Estimates for ideal, clean interfaces

estimated r2SCAN+rVV10 gives Pm-3m NdZn(100) on I4/mmm SnF4(001) (remark: this method failed a lab check: work of separation) a work of separation (WoS) of 1.8 J/m2.
estimated r2SCAN+rVV10 gives Tl(0001) on ZrO2(101) (tetragonal zirconia structure) (remark: this method failed a lab check: a work of adhesion's change between two substrates) an interfacial cleavage energy of 0.5 J/m2.